| crystal | method | valence offset (film less substrate) [eV] |
|---|---|---|
| P2_1/c ZrO2(11-1) grown on Fm-3m PbTe(111), coincidence cell 3 | ML-r2SCAN+rVV10 with HSE06 band edges | -3.62 |